Machine-learning estimates, not calculations

With surrogate r²SCAN+rVV10, we obtain for TaN (10-10) [P-6m2]/hexagonal NbN (10-12) an interfacial work of separation of 3.51 J/m2. Calculations on B2 TlCl (110)/cubic Cu3TaS4 (110) with surrogate r²SCAN+rVV10 yield an interfacial work of separation of 0.67 J/m2. With surrogate r²SCAN+rVV10, we obtain for orthorhombic Cu2GeTe3 (101)/ζ-Fe2N-type W2C (101) an interfacial work of separation of 3.13 J/m2. Calculations on F-43m CuCl(110) on I-42d CaGeN2(110) with surrogate r²SCAN+rVV10 yield an interfacial work of separation of 0.93 J/m2. With surrogate r²SCAN+rVV10, we obtain for orthorhombic Ag2SeO4 (011)/orthorhombic CaZrO3 (001) an interfacial work of separation of 1.36 J/m2. Calculations on tetragonal NbAs (001)/trigonal GeO2 (10-11) with surrogate r²SCAN+rVV10 (remark: this method failed a lab check: work of separation) yield an interfacial work of separation of 3.9 J/m2. Calculations on NaCl-type KH (100)/tetragonal AlGaAs2 (100) [zincblende (110)] with surrogate r²SCAN+rVV10 yield an interfacial work of separation of 0.44 J/m2. With surrogate r²SCAN+rVV10, we obtain for α-Ti2Se (100)/cubic V3Sb (100) an interfacial work of separation of 3.24 J/m2. With surrogate r²SCAN+rVV10, we obtain for tetragonal Pt3Ge (112)/orthorhombic CaTiO3 (001) (remark: this method failed a lab check: work of separation) an interfacial work of separation of 1.29 J/m2. With surrogate r²SCAN+rVV10, we obtain for orthorhombic SrSn (111)/monoclinic Ni3Sn4 (100) an interfacial work of separation of 1.95 J/m2. With surrogate r²SCAN+rVV10, we obtain for cubic SrHg (100)/B1 CdO (100) (remark: this method failed a lab check: work of separation) an interfacial work of separation of 1.44 J/m2. With surrogate r²SCAN+rVV10, we obtain for P-3m1 La2O2S(01-11) on I4/mmm Sr2TiO4(001) an interfacial work of separation of 0.97 J/m2. With surrogate r²SCAN+rVV10, we obtain for Ni(111) on LaB6(111) (calcium hexaboride structure) (remark: this method has passed no lab check, and failed one on pairs that react) an interfacial work of separation of 2.87 J/m2. Calculations on Fm-3m Ni(100) on P-4m2 CdZnTe2(112) [zincblende (110)] with surrogate r²SCAN+rVV10 (remark: this method failed a lab check: work of separation) yield an interfacial work of separation of 1.79 J/m2. With surrogate r²SCAN+rVV10, we obtain for Pm-3m Pd3Sn(111) on P63/mmc ScAl3C3(0001) (remark: this method failed a lab check: work of separation) an interfacial work of separation of 1.91 J/m2. With surrogate r²SCAN+rVV10, we obtain for rhombohedral perovskite LaCuO3 (01-12)/cubic LuS (100) an interfacial work of separation of 6.56 J/m2. With surrogate r²SCAN+rVV10, we obtain for orthorhombic NdBO3 (101)/cubic In2O3 (100) an interfacial work of separation of 1.57 J/m2. With surrogate r²SCAN+rVV10, we obtain for tetragonal YSi2 (103)/face-centered cubic Pd (110) an interfacial work of separation of 4.13 J/m2. With surrogate r²SCAN+rVV10, we obtain for F-43m ScNiBi(100) on Fd-3m Ge(100) an interfacial work of separation of 1.81 J/m2. With surrogate r²SCAN+rVV10, we obtain for cubic LaPd3 (100)/body-centered cubic Li (110) an interfacial work of separation of 2.87 J/m2. Calculations on hexagonal Zn (0001)/antifluorite Na2Te (110) with surrogate r²SCAN+rVV10 (remark: this method failed a lab check: work of separation) yield an interfacial work of separation of 0.62 J/m2. Calculations on cubic RuAl (100)/B1 HoS (100) with surrogate r²SCAN+rVV10 yield an interfacial work of separation of 2.97 J/m2. With surrogate r²SCAN+rVV10, we obtain for Pm-3m HoHg(111) on Pnma IrSi(011) an interfacial work of separation of 3.13 J/m2. Calculations on orthorhombic InGaN2 (100) [wurtzite (11-20)]/orthorhombic SiS2 (010) with surrogate r²SCAN+rVV10 yield an interfacial work of separation of 0.45 J/m2.